Machine-learning estimates, not calculations

SiC (space group P63mc), Mn interstitial carrying total charge +1, 4H
functional: ML-predicted r2SCAN
energy barrier for diffusion (excluding formation): 3.34 eV

HfO2 (space group Pca21), +3 state of In atom at an interstitial site, polar orthorhombic
functional: ML-predicted HSE06
hopping barrier for long-range diffusion: 2.21 eV

α-Al2O3, Ge on the Al site beside a Cl_O substitution
functional: estimated HSE06
binding energy (positive if they attract) (Cl_O(+1) + Ge_Al(-2) → Cl_O–Ge_Al(-1)): 1.74 eV

GaN, Li atom occupying a Ga lattice site paired with a vanadium interstitial
functional: ML-predicted HSE06
remark: shallow levels aren't counted
transition level above valence band (0/-1): 3.07 eV

α-quartz SiO2, nearest-neighbor pair of interstitial Na and substitutional Fe on the Si sublattice
functional: ML-estimated HSE06
binding energy of the +1 complex: 0.19 eV

Ga2O3, Cd_Ga–V_Ga complex, q = -4, β-phase
functional: ML-predicted r2SCAN
migration barrier: 2.04 eV

monoclinic ZrO2, In_Zr substitutional defect next to one P atom in place of a host Zr atom
functional: ML-HSE06
stabilization energy of the pair in In_Zr(0) + P_Zr(+2) → In_Zr–P_Zr(+2): 0.49 eV